Surrogate-model predictions

[estimated r2SCAN+rVV10] Nb(100) covered by Zr5Al3C(10-10): work of separation = 3.53 J/m2
[estimated r2SCAN+rVV10] Sr4P2O(101) covered by TaGe2(10-11) (remark: this method failed a lab check: work of separation): work of separation = 1.65 J/m2
[estimated r2SCAN+rVV10] Pm-3m TmAu(110) on Fm-3m LiCl(100) (remark: this method failed a lab check: work of separation): work of separation = 0.54 J/m2
[estimated r2SCAN+rVV10] AlNbO4(20-1) covered by Zn(0001) (remark: this method failed a lab check: work of separation): work of separation = 0.33 J/m2
[estimated r2SCAN+rVV10] YB4(100) covered by PtSi(101): work of separation = 2.97 J/m2
[estimated r2SCAN+rVV10] Ga4GeO8(20-1) covered by Ti2AlC(0001) (remark: this method failed a lab check: work of separation): work of separation = 3.34 J/m2
[estimated r2SCAN+rVV10] In(101) covered by LuPd(110): work of separation = 1.84 J/m2
[estimated r2SCAN+rVV10] B13C2(0001) covered by HoAs(100): work of separation = 2.23 J/m2
[estimated r2SCAN+rVV10] Ba2PbO4(110) covered by TmAu(110) (remark: this method failed a lab check: work of separation): work of separation = 2.6 J/m2
[estimated r2SCAN+rVV10] TiRu(110) covered by Au(111): work of separation = 3.71 J/m2
[estimated r2SCAN+rVV10] Fm-3m Cu(100) on R-3m CaCN2(01-12) (remark: this method failed a lab check: work of separation): work of separation = 0.86 J/m2
[estimated r2SCAN+rVV10] TlAsS2(001) covered by Ti3InN(100) (remark: this method failed a lab check: work of separation): work of separation = 2.94 J/m2
[estimated r2SCAN+rVV10] LaZn5(10-10) covered by ZrTe(10-10): work of separation = 1.39 J/m2
[estimated r2SCAN+rVV10] Zr(0001) on Nb2C(0001) (anti-CdI2 structure) (remark: this method has passed no lab check, and failed one on pairs that react): work of separation = 4.47 J/m2
[estimated r2SCAN+rVV10] hexagonal GaN(10-10) covered by Ge(111): work of separation = 1.66 J/m2
[estimated r2SCAN+rVV10] LaP(100) covered by TiO(201) (remark: this method failed a lab check: work of separation): work of separation = 1.7 J/m2
[estimated r2SCAN+rVV10] Fd-3m LaPt2(111) on Cmc21 Mg2PN3(100) (remark: this method failed a lab check: work of separation): work of separation = 1.78 J/m2
[estimated r2SCAN+rVV10] InTe(111) covered by Ba3SnO(100): work of separation = 1.61 J/m2
[estimated r2SCAN+rVV10] Cr2AlC(0001) covered by TiGe2(010): work of separation = 4.24 J/m2
[estimated r2SCAN+rVV10] Cd(0001)/Sr-ended cubic perovskite-structured SrVO3(001) stack (remark: this method has passed no lab check, and failed one on pairs that react): work of separation = 0.69 J/m2
[estimated r2SCAN+rVV10] SrGa2Te4(110) covered by Ca3GeO(011): work of separation = 1.71 J/m2
[estimated r2SCAN+rVV10] GeSe(100) covered by Ta2B(101) (remark: this method failed a lab check: work of separation): work of separation = 2.78 J/m2
[estimated r2SCAN+rVV10] In(101) covered by TbZn(100): work of separation = 2.1 J/m2
[estimated r2SCAN+rVV10] I4/m Ti4O5(001) on Fm-3m CaTe(100) (remark: this method failed a lab check: work of separation): work of separation = 0.85 J/m2